Surrogate-model predictions

ML-r²SCAN+rVV10 gives a Na(110)/ZnRh2O4(100) junction (remark: this method failed a lab check: work of separation) a work of separation per unit area of 2.87 J/m2. ML-r²SCAN+rVV10 predicts that α-cristobalite-structured SiO2(111) covered by Pd(111) (remark: this method failed a lab check: a work of adhesion's change between two substrates) has an interface separation energy of 0.78 J/m2. ML-r²SCAN+rVV10 predicts that a NdZn(110)/TiSi(210) junction has a work of separation per unit area of 2.21 J/m2. ML-r²SCAN+rVV10 predicts that Cmcm TaB(111) on P63mc InN(10-10) (remark: this method failed a lab check: work of separation) has a work of separation per unit area of 3.18 J/m2. ML-r²SCAN+rVV10 gives a MgAg(110)/ZrRu(100) junction a work of separation per unit area of 3.1 J/m2. ML-r²SCAN+rVV10 predicts that an IrO2(110)/NiSi2(110) junction has a work of separation per unit area of 2.79 J/m2. ML-r²SCAN+rVV10 predicts that Pm-3m Ba3SnO(110) on P-6m2 MoP(0001) has a work of separation per unit area of 1.6 J/m2. ML-r²SCAN+rVV10 predicts that a SrTiO3(110)/La2Hf2O7(110) junction has a work of separation per unit area of 0.79 J/m2. ML-r²SCAN+rVV10 gives an AlInAs2(001) [zincblende (100)]/ZnCr2O4(100) junction a work of separation per unit area of 1.7 J/m2. ML-r²SCAN+rVV10 predicts that a ZnGa2O4(110)/cubic SrZrO3(110) junction has a work of separation per unit area of 2.85 J/m2. ML-r²SCAN+rVV10 gives Pbcn V2C(010) on Pm-3m Ti3InN(111) a work of separation per unit area of 4.44 J/m2. ML-r²SCAN+rVV10 predicts that a Mo3Si(100)/HfMo2(100) junction has a work of separation per unit area of 5.41 J/m2. ML-r²SCAN+rVV10 gives a Pd3S(001)/Cs2TeCl6(110) junction (remark: this method failed a lab check: work of separation) a work of separation per unit area of 0.4 J/m2. ML-r²SCAN+rVV10 gives an AuZn(100)/Cu2O(111) junction (remark: this method failed a lab check: work of separation) a work of separation per unit area of 2.03 J/m2. ML-r²SCAN+rVV10 gives a Ni(100)/cubic CdSe(100) junction (remark: this method failed a lab check: work of separation) a work of separation per unit area of 2.19 J/m2. ML-r²SCAN+rVV10 gives Fm-3m Ir(111) on Cmc21 BaZnF4(110) (remark: this method failed a lab check: work of separation) a work of separation per unit area of 0.64 J/m2. ML-r²SCAN+rVV10 gives an YB6(110)/CoB(210) junction a work of separation per unit area of 3.19 J/m2. ML-r²SCAN+rVV10 predicts that a Ti2N(210)/ScGe2(010) junction has a work of separation per unit area of 3.48 J/m2. ML-r²SCAN+rVV10 gives an YAg(100)/Bi4Se3(0001) junction a work of separation per unit area of 3.3 J/m2. ML-r²SCAN+rVV10 gives an InTe(111)/LuMg(100) junction a work of separation per unit area of 2.83 J/m2. ML-r²SCAN+rVV10 gives a HoHg(110)/InGaN2(010) [wurtzite (10-10)] junction (remark: this method failed a lab check: work of separation) a work of separation per unit area of 2.8 J/m2. ML-r²SCAN+rVV10 predicts that P4/nmm PbClF(001) on R-3m RbLaSe2(10-14) has a work of separation per unit area of 0.38 J/m2. ML-r²SCAN+rVV10 predicts that Pm-3m NbO(100) on Fm-3m LiBr(110) (remark: this method failed a lab check: work of separation) has a work of separation per unit area of 0.67 J/m2. ML-r²SCAN+rVV10 gives I4/mcm CoSn2(101) on Fd-3m Ge(100) (remark: this method failed a lab check: work of separation) a work of separation per unit area of 1.37 J/m2.